Surrogate-model predictions

Task: estimate the ML-HSE06 result for Cr migration by the interstitial mechanism in SiC (P63mc) (4H, charge +2).
Answer: migration barrier 3.25 eV